formula  symmetry  method  reflectivity (633 nm) [%]
HoTa28Mo28Os2W21  C2/m  ML-r2SCAN  58.1